Approximate values: calculated results with some random noise added.

Going by approximate r2SCAN, the unrelaxed work of separation for the a-HfSiO4–crystalline RuTa interface, interfacial oxygen 7 nm⁻² (remark: a learned potential made the glass) should be 1.64 J/m^2.
Checked the approximate r²SCAN+rVV10 unrelaxed work of separation W_sep for a TiN (110) contact to single-layer arsenene (remark: the sheet didn't stay whole) and got about 1.8 J/m^2.
In the case of the a-Al2O3–W3Sn interface (remark: a learned potential made the glass), the unrelaxed work of separation from approximate r2SCAN is 0.7 J/m^2.
The value we adopt for the approximate r²SCAN+rVV10 unrelaxed work of separation W_sep of a Ru (10-11) contact to single-layer PtSe2 is about 2.00 J/m^2.
[approximate r²SCAN+rVV10] The unrelaxed work of separation W_sep for monolayer h-BN on VTe2 is about 0.14 J/m^2.
Based on approximate r²SCAN+rVV10, the unrelaxed work of separation W_sep for a Ni (111) contact to single-layer SnO is estimated at about 1.4 J/m^2.
If you need the unrelaxed work of separation for the a-ZrO2–crystalline W3TiN4 interface, interfacial oxygen 2 nm⁻² (remark: a learned potential made the glass), approximate r2SCAN gives about 3.56 J/m^2.
[approximate r2SCAN] The unrelaxed work of separation for the a-Al2O3–crystalline TaTiN2 interface, interfacial oxygen 7 nm⁻² (remark: a learned potential made the glass) is about 3.51 J/m^2.
In approximate r2SCAN, the unrelaxed work of separation associated with crystalline HfN on amorphous ZrO2 (remark: a learned potential made the glass) is 2.69 J/m^2.
For reference, the approximate r²SCAN+rVV10 unrelaxed work of separation W_sep for a W (111) contact to single-layer SnO (remark: the sheet didn't stay whole) is about 2.78 J/m^2.
At the approximate r2SCAN level, the unrelaxed work of separation for the a-HfO2–crystalline Hf interface, interfacial oxygen 2 nm⁻² (remark: a learned potential made the glass) is about 3.84 J/m^2.
